Rough figures, taken from calculations and perturbed at random

Crystal & Symmetry & System & Functional & Remark & Result \\
\hline
hafnium zirconium oxide HfZrO$_{4}$ & Pc & $\mathrm{Ga_{Hf}}$–$\mathrm{H_{i}}$, modeled as an ordered alloy & approximate HSE06 & - & pair binding energy for $\mathrm{Ga_{Hf}}^{-}$ + $\mathrm{H_{i}}^{-}$ -> ($\mathrm{Ga_{Hf}}$-$\mathrm{H_{i}}$)$^{2-}$ (energy cost of separating the pair) 0.11 eV \\
m-HfO$_{2}$ & - & $\mathrm{Lu_{Hf}}$–$\mathrm{Vac_{O}}$ & approximate HSE06 & - & (−/2−) double acceptor level above the valence band 5.68 eV \\
wurtzite AlN & - & $\mathrm{Hf_{Al}}$–$\mathrm{Vac_{Al}}$ & approximate HSE06 & - & (+/0) donor level below the conduction band 4.74 eV \\
corundum Al$_{2}$O$_{3}$ & R$\bar{3}$c & La diffusing interstitially, charge state +3 & approximate r2SCAN & r2SCAN's barrier changed by -0.49 eV from the smaller supercell to the larger, so it may not be converged in the cell's size; In r2SCAN a form with the displaced host atom further from the guest, or the host further rearranged, lies up to 0.6 eV below the lowest compact form & migration barrier for 3D percolation 4.25 eV \\
Si-I & - & $\mathrm{Bi_{Si}}$–$\mathrm{H_{i}}$ & approximate HSE06 & at or just beyond a band edge in HSE06 & (2+/0) transition level above the valence band 0.56 eV \\